{"formula": "MgS/Mg0.9375Hg0.0625S heterostructure, strained to GaP0.625Sb0.375 (001)", "xc": "ML-HSE06 + SOC", "remark": "this method failed a lab check", "conduction-band offset (Hg0.0625Mg0.9375S minus MgS) [eV]": -0.49}
{"formula": "InP/In0.75Ga0.25As0.875P0.125 heterostructure, strained to GaAs (001)", "xc": "ML-HSE06 + SOC", "remark": "this method failed a lab check", "conduction-band offset (In0.75Ga0.25As0.875P0.125 minus InP) [eV]": -0.32}
{"formula": "In0.1875Al0.8125As0.8125Sb0.1875/AlAs on GaAs(001)", "xc": "ML-HSE06 + SOC", "remark": "this method failed a lab check", "conduction-band offset (AlAs minus In0.1875Al0.8125As0.8125Sb0.1875) [eV]": -0.01}
{"formula": "Cd0.125Zn0.875Se/In0.25Ga0.75As0.3125P0.6875 heterostructure, strained to Ge (001)", "xc": "ML-HSE06 + SOC", "remark": "this method failed a lab check", "conduction-band offset (In0.25Ga0.75As0.3125P0.6875 minus Zn0.875Cd0.125Se) [eV]": 0.13}
{"formula": "Ga0.5Al0.5N/Zn0.625Mg0.375O heterostructure, strained to ZnO (0001)", "xc": "ML-HSE06 + SOC", "remark": "this method failed a lab check", "conduction-band offset (Mg0.375Zn0.625O minus Al0.5Ga0.5N) [eV]": -0.39}
{"formula": "Ge0.75Si0.25/Ga0.0625Al0.9375P heterostructure, strained to GaAs (110)", "xc": "ML-HSE06 + SOC", "remark": "this method failed a lab check", "conduction-band offset (Al0.9375Ga0.0625P minus Si0.25Ge0.75) [eV]": -0.22}
{"formula": "ZnSe0.875S0.125/Ga0.5Al0.5As heterostructure, strained to GaAs (001)", "xc": "ML-HSE06 + SOC", "remark": "this method failed a lab check", "conduction-band offset (Al0.5Ga0.5As minus ZnS0.125Se0.875) [eV]": 0.35}
{"formula": "In0.6875Ga0.3125P/AlSb on In0.3125Al0.6875P(001)", "xc": "ML-HSE06 + SOC", "remark": "this method failed a lab check", "conduction-band offset (AlSb minus In0.6875Ga0.3125P) [eV]": -0.08}
{"formula": "CdTe/In0.875Ga0.125As on GaSb(001)", "xc": "ML-HSE06 + SOC", "remark": "this method failed a lab check", "conduction-band offset (In0.875Ga0.125As minus CdTe) [eV]": -1.03}
{"formula": "Cd0.8125Hg0.1875S/AlP0.25As0.75 heterostructure, strained to GaAs (110)", "xc": "ML-HSE06 + SOC", "remark": "this method failed a lab check", "conduction-band offset (AlAs0.75P0.25 minus Hg0.1875Cd0.8125S) [eV]": 0.96}
{"formula": "Ga0.8125Al0.1875As/Al0.9375Ga0.0625As0.9375Sb0.0625 heterostructure, strained to Ge (110)", "xc": "ML-HSE06 + SOC", "remark": "this method failed a lab check", "conduction-band offset (Al0.9375Ga0.0625As0.9375Sb0.0625 minus Al0.1875Ga0.8125As) [eV]": -0.05}
{"formula": "AlSb0.8125As0.1875/ZnTe heterostructure, strained to In0.4375Ga0.5625Sb (001)", "xc": "ML-HSE06 + SOC", "remark": "this method failed a lab check", "conduction-band offset (ZnTe minus AlAs0.1875Sb0.8125) [eV]": 0.17}
{"formula": "AlP0.125Sb0.875/Al0.625Ga0.375P0.5Sb0.5 on InP(110)", "xc": "ML-HSE06 + SOC", "remark": "this method failed a lab check", "conduction-band offset (Al0.625Ga0.375P0.5Sb0.5 minus AlP0.125Sb0.875) [eV]": 0.14}
{"formula": "Mg0.75Zn0.25S/AlAs heterostructure, strained to Ge (110)", "xc": "ML-HSE06 + SOC", "remark": "this method failed a lab check", "conduction-band offset (AlAs minus Zn0.25Mg0.75S) [eV]": -0.05}
{"formula": "Al0.875Ga0.125As0.6875P0.3125/Mg0.6875Cd0.3125Se heterostructure, strained to GaP (001)", "xc": "ML-HSE06 + SOC", "remark": "this method failed a lab check", "conduction-band offset (Cd0.3125Mg0.6875Se minus Al0.875Ga0.125As0.6875P0.3125) [eV]": -0.15}
{"formula": "Ga0.125Al0.875P/AlAs heterostructure, strained to Ge (001)", "xc": "ML-HSE06 + SOC", "remark": "this method failed a lab check", "conduction-band offset (AlAs minus Al0.875Ga0.125P) [eV]": 0.39}
{"formula": "AlSb0.9375As0.0625/In0.3125Al0.6875As0.375Sb0.625 heterostructure, strained to In0.125Ga0.875Sb (110)", "xc": "ML-HSE06 + SOC", "remark": "this method failed a lab check", "conduction-band offset (In0.3125Al0.6875As0.375Sb0.625 minus AlAs0.0625Sb0.9375) [eV]": -0.36}
{"formula": "In0.6875Al0.25Ga0.0625As0.5P0.5/AlP0.8125As0.1875 heterostructure, strained to GaAs0.0625P0.9375 (110)", "xc": "ML-HSE06 + SOC", "remark": "this method failed a lab check", "conduction-band offset (AlAs0.1875P0.8125 minus In0.6875Al0.25Ga0.0625As0.5P0.5) [eV]": 0.09}
{"formula": "GaAs/Ga0.625Al0.375As heterostructure, strained to AlAs0.625P0.375 (001)", "xc": "ML-HSE06 + SOC", "remark": "this method failed a lab check", "conduction-band offset (Al0.375Ga0.625As minus GaAs) [eV]": 0.25}
{"formula": "Ga0.5625Al0.4375Sb/Al0.9375Ga0.0625As0.4375Sb0.5625 heterostructure, strained to GaSb (001)", "xc": "ML-HSE06 + SOC", "remark": "this method failed a lab check", "conduction-band offset (Al0.9375Ga0.0625As0.4375Sb0.5625 minus Al0.4375Ga0.5625Sb) [eV]": -0.20}
{"formula": "InSb0.25As0.75/Al0.375In0.625As heterostructure, strained to GaSb (001)", "xc": "ML-HSE06 + SOC", "remark": "this method failed a lab check", "conduction-band offset (In0.625Al0.375As minus InAs0.75Sb0.25) [eV]": 0.40}
{"formula": "Al0.125Ga0.875N/In0.375Ga0.625N on In0.0625Ga0.9375N(0001)", "xc": "ML-HSE06 + SOC", "remark": "this method failed a lab check", "conduction-band offset (In0.375Ga0.625N minus Al0.125Ga0.875N) [eV]": -1.06}
{"formula": "GaSb0.3125As0.6875/Ga0.5In0.5As heterostructure, strained to In0.875Al0.125As (001)", "xc": "ML-HSE06 + SOC", "remark": "this method failed a lab check", "conduction-band offset (In0.5Ga0.5As minus GaAs0.6875Sb0.3125) [eV]": -0.23}
{"formula": "AlP/In0.5Al0.5As0.875P0.125 heterostructure, strained to GaAs (001)", "xc": "ML-HSE06 + SOC", "remark": "this method failed a lab check", "conduction-band offset (In0.5Al0.5As0.875P0.125 minus AlP) [eV]": 0.47}